Machine-learning estimates for materials that may not exist (not first-principles results)

At the ML-r²SCAN with HSE06 band edges level, N incorporated on the O sublattice in Y$_2$Te$_3$O$_{12}$ (space group Pba2) (remark: further charges may be stable) shows a transition level ε(+/0) measured from the VBM of 1.2 eV.
According to ML-DD-RSH-CAM, Br incorporated on the O sublattice in tin(IV) oxide (space group P4$_2$/mnm) (remark: further charges may be stable) has a transition level ε(+/0) measured from the VBM of 4.0 eV.